However they are worded, all statements below give machine-learned estimates of the named method's results, not calculations or measurements. Some random noise has been added.

Estimated HSE06 association energy for neutral pair from neutral constituents (positive means attraction) for Ru_Si–Ti_i in diamond cubic Si: 1.8 eV.
With exchange and correlation described by estimated HSE06, the binding energy of the added interstitial for a single Pt interstitial attached to a vacancy decorated with one P on adjacent substitutional sites in Ge (remark: all defects neutral) is 4.1 eV.
This section concerns N$_{Si}$–Pt$_{Ge}$ in zinc-blende SiGe (#216, an ordered alloy), whose pairing energy (positive = bound) for neutral pair from neutral constituents in estimated HSE06 is about 1.4 eV.
The binding energy (positive if they attract) (between neutral defects) that estimated HSE06 assigns to B on Si's site next to interstitial Al in zinc-blende SiGe (F-43m, an ordered alloy) is 1.8 eV.
For the dopant-decorated vacancy SbB2V in α-germanium, estimated HSE06 gives the total neutral-cluster binding energy as about 1.6 eV.
Next is a complex of an interstitial tantalum atom and an interstitial vanadium atom in diamond cubic Si (Fd-3m), where estimated HSE06 puts the pairing energy (neutral pair from neutral constituents, positive = bound) at 0.62 eV.
With the estimated HSE06 functional, the trapping energy (energy released when the neutral cluster binds one more neutral interstitial) for a vacancy decorated with four Sn on adjacent substitutional sites in diamond-cubic Ge (Fd-3m) after capturing interstitial Ni works out to 1.7 eV.
With estimated HSE06, the cumulative binding energy for the dopant-decorated vacancy BiSn2V in diamond cubic Si (Fd-3m) (remark: all defects neutral) is 3.8 eV.
Using estimated HSE06, we find that the incremental interstitial binding energy for an extra Au atom between lattice sites added to the Zn3V cluster in diamond-cubic germanium (Fd-3m) (remark: all defects neutral) is 3.9 eV.
Based on estimated HSE06, the neutral-interstitial binding energy for a single Ge4V defect in elemental silicon-I with a single B interstitial attached is estimated at about 6.6 eV.
As for C on Si's site next to Sb on Si's site in diamond cubic Si (Fd-3m), the association energy for neutral pair from neutral constituents (energy released on pairing) with estimated HSE06 comes out at about 0.34 eV.
Estimated HSE06 predicts the trapping energy (energy released when the neutral cluster binds one more neutral interstitial) for interstitial Ru held at a vacancy with two As on neighbouring lattice sites in diamond cubic silicon to be about 2.9 eV.
The estimated HSE06 data give the binding energy (positive if they attract) (between neutral defects) for Ba on Ge's site next to Ga on Si's site in zinc-blende SiGe (F-43m, an ordered alloy) as about 0.97 eV.
Next is the Bi3SV complex in diamond cubic silicon, where estimated HSE06 puts the cluster binding energy (isolated neutral vacancy and dopants minus the neutral cluster) at about 7.9 eV.
The short answer is that the estimated HSE06 binding energy of the complex for neutral pair from neutral constituents (> 0 is attractive) for interstitial C complexed with interstitial F (C_{i}–F_{i}) in Ge is about 2.0 eV.
For the O_i–S_Ge center in zincblende SiGe (F-43m, an ordered alloy), we find the estimated HSE06 binding energy (neutral pair from neutral constituents, energy cost of separating the pair) to be 1.53 eV.
The estimated HSE06 functional places the incremental binding energy (separate cluster and interstitial minus the combined complex, all neutral) for a vacant site bordered by four S in substitutional positions in diamond-cubic Ge (Fd-3m) with one Al atom in an interstitial position attached at about 2.76 eV.
